## Ca3LaAg35Sb7 in Cmm2, (110) surface
ML-RPBE results
surface energy: 0.51 J/m2

## Li12AuC3Se8 in C2, Se_{i} diffusion, path: the easiest
ML-r²SCAN on a learned potential's paths results
migration barrier: 0.54 eV

## interface of β-AlGaO3 with β-Al1.5In0.25Ga0.25O3, (010) orientation, at the in-plane lattice constant of β-Al0.75Ga1.25O3
an ML model of a dielectric-dependent hybrid with spin–orbit coupling results
remark: this method failed a lab check
electron barrier from the first layer into the second: -0.18 eV

## (20-1) Tc2O3Br4 surface in C2/m
ML-r²SCAN+rVV10 results
work function: 5.79 eV